These calculated values have been blurred a little, so none is exact

We ran approximate HSE06 on a Zn–Si defect pair (Zn_Ga–Si_As) in zinc-blende gallium(III) arsenide and found that its binding energy (neutral pair from neutral constituents, energy released on pairing) is 0.1 eV.

When an O–Sb defect pair (O_i–Sb_Si) in diamond cubic silicon is calculated with approximate HSE06, the binding energy (Sb_Si^+ + O_i^0 -> (Sb_Si-O_i)^+, energy released on pairing) is -0.08 eV.

When a vacancy–Hf defect pair (V_Ge–Hf_Ge) in alpha-quartz germania is calculated with approximate HSE06 (remark: v_Ge can rearrange into a lower defect), the binding energy (Hf_Ge^0 + V_Ge^- -> (Hf_Ge-V_Ge)^-, energy released on pairing) is 2.66 eV.

We ran approximate HSE06 on an O–Ta defect pair (O_i–Ta_Hf) in ordered Hf0.5Zr0.5O2 (space group No. 7) (ordered arrangement of the alloy atoms) and found that its binding energy (Ta_Hf^+ + O_i^0 -> (Ta_Hf-O_i)^+, energy released on pairing) is 0.04 eV.

We ran approximate HSE06 on a Hf–Hf defect pair (Hf_Ga–Hf_Ga) in monoclinic gallium(III) oxide and found that its binding energy (Hf_Ga^+ + Hf_Ga^+ -> (Hf_Ga-Hf_Ga)^2+, energy released on pairing) is -0.56 eV.

We ran approximate HSE06 on an O–O defect pair (O_S–O_S) in 2H-molybdenum disulphide (space group No. 194) and found that its binding energy (O_S^0 + O_S^0 -> (O_S-O_S)^0, energy released on pairing) is 0.2 eV.

We ran approximate HSE06 on a beryllium divacancy (V_Be–V_Be) in wurtzite beryllia (remark: v_Be–v_Be can rearrange into a lower defect) and found that its binding energy (V_Be^- + V_Be^- -> (V_Be-V_Be)^2-, energy released on pairing) is 0.14 eV.

We ran approximate HSE06 on As on N's site next to interstitial N in wurtzite GaN (space group P63mc) and found that its binding energy (neutral pair from neutral constituents, energy released on pairing) is 0.08 eV.

When a N–O defect pair (N_i–O_N) in wurtzite aluminum nitride (space group No. 186) is calculated with approximate HSE06, the binding energy (E_F at midgap, energy released on pairing) is 1.12 eV.

We ran approximate HSE06 on a Li–Al defect pair (Li_Zn–Al_Zn) in cubic zinc(II) selenide and found that its binding energy (neutral pair from neutral constituents, energy released on pairing) is 3.36 eV.

We ran approximate HSE06 on Cd on Ga's site next to Zn on Ga's site in zinc-blende GaP (space group F-43m) and found that its binding energy (neutral pair from neutral constituents, energy released on pairing) is 0.06 eV.

When Ga on Zn's site next to Sn on In's site in InGaZnO4 (space group P2/m) (an ordered alloy) is calculated with approximate HSE06, the binding energy (E_F at the CBM, energy released on pairing) is -0.43 eV.

We ran approximate HSE06 on an In–Ga defect pair (In_Zn–Ga_Zn) in wurtzite zinc(II) oxide (space group No. 186) and found that its binding energy (Ga_Zn^+ + In_Zn^+ -> (Ga_Zn-In_Zn)^2+, energy released on pairing) is -0.47 eV.

When Hf on Si's site next to Hf on Si's site in β-Si3N4 (space group P63/m) is calculated with approximate HSE06 (remark: some electrons of Hf_Si–Hf_Si(-3) may be the host's own; some electrons of Hf_Si(-2) may be the host's own), the binding energy (E_F at the CBM, energy released on pairing) is -0.76 eV.

We ran approximate HSE06 on a Si–F defect pair (Si_Y–F_O) in bixbyite yttria and found that its binding energy (F_O^- + Si_Y^- -> (F_O-Si_Y)^2-, energy released on pairing) is 0.63 eV.

When a H–Zr defect pair (H_i–Zr_Al) in sapphire (aluminum oxide) is calculated with approximate HSE06, the binding energy (Zr_Al^+ + H_i^- -> (Zr_Al-H_i)^0, energy released on pairing) is 2.28 eV.